A fitted model's guesses for real and hypothetical materials.

ML-HSE06 + spin-orbit coupling predicts that the AlAs₁₋ₓPₓ (x = 0.25)/AlAs₁₋ₓPₓ (x = 0.375) heterojunction grown on GaAs(001) (remark: this method failed a lab check) has a conduction band offset Ec(AlAs₀.₆₂₅P₀.₃₇₅) − Ec(AlAs₀.₇₅P₀.₂₅) of -0.06 eV.

ML-r2SCAN gives Sc3Si2In9 (space group Immm) a bare plasma frequency ωpl of 4.01 eV.

ML-r2SCAN+rVV10 with HSE06 band edges predicts that the orthorhombic PtSi (101)/orthorhombic Te₂SO₇ (010) contact, fit 2 (remark: this method failed a lab check) has an n-type barrier height of 0.75 eV.

ML-r2SCAN predicts that As5 S1 Sc3 Tb5 (space group I4/m) has a shear modulus G of 55 GPa.